Surrogate-model predictions

Task: estimate the ML-predicted r2SCAN+rVV10 result for Fm-3m Al(111) on Pm-3n Nb3Te(111).
Answer: W_sep 3.27 J m⁻²

Q: What does ML-predicted r2SCAN+rVV10 give for In(101) on a B-type pentoxide-type Ta2O5(100) substrate (remark: this method failed a lab check: a work of adhesion's change between two substrates)?
A: The W_sep is 0.54 J m⁻².

Q: What does ML-predicted r2SCAN+rVV10 give for TiSe2(0001) (P-3m1) grown on GdVO4(100) (I41/amd) (remark: this method failed a lab check: work of separation)?
A: The W_sep is 0.33 J m⁻².

Task: estimate the ML-predicted r2SCAN+rVV10 result for GdSb(100) (Fm-3m) grown on CdSe(100) (F-43m) (remark: this method failed a lab check: work of separation).
Answer: W_sep 0.96 J m⁻²

Task: estimate the ML-predicted r2SCAN+rVV10 result for P4/mbm V3B2(100) on Pnma MgB4(001) (remark: this method failed a lab check: work of separation).
Answer: W_sep 4.54 J m⁻²

Q: What does ML-predicted r2SCAN+rVV10 give for TaNi2(112) (I4/mmm) grown on CuI(110) (F-43m) (remark: this method failed a lab check: work of separation)?
A: The W_sep is 1.78 J m⁻².

Task: estimate the ML-predicted r2SCAN+rVV10 result for Pnma SrCaSn(001) on Fm-3m CaS(100).
Answer: W_sep 0.59 J m⁻²

Q: What does ML-predicted r2SCAN+rVV10 give for Im-3m Fe(100) on R-3m Ge4As2Te7(0001) (remark: this method failed a lab check: work of separation)?
A: The W_sep is 2.04 J m⁻².

Task: estimate the ML-predicted r2SCAN+rVV10 result for Pnnm PtO2(110) on Fm-3m SnF3(100).
Answer: W_sep 0.91 J m⁻²

Task: estimate the ML-predicted r2SCAN+rVV10 result for WB2(0001) (P63/mmc) grown on CaSnF6(01-12) (R-3) (remark: this method failed a lab check: work of separation).
Answer: W_sep 2.12 J m⁻²

Task: estimate the ML-predicted r2SCAN+rVV10 result for Pm-3m TiRe(110) on R-3 BaSnF6(01-12) (remark: this method failed a lab check: work of separation).
Answer: W_sep 1.38 J m⁻²

Q: What does ML-predicted r2SCAN+rVV10 give for In(110) (I4/mmm) grown on CuMnAs(001) (P4/nmm)?
A: The W_sep is 2.11 J m⁻².